crystal, symmetry, system, functional, VBM depth below vacuum [eV]
K3Al3In4Sb13P3, No. 2, "(0 1 0) face, from the bulk band edges", ML-r2SCAN, 4.11